# Learned estimates of DFT results for known or invented materials

We ran ML-DFT (r2SCAN) on CaYPd₂Ga₂ (space group P3̄m1, No. 164) and found that its intensity reflection coefficient at 550 nm is 60.1 %.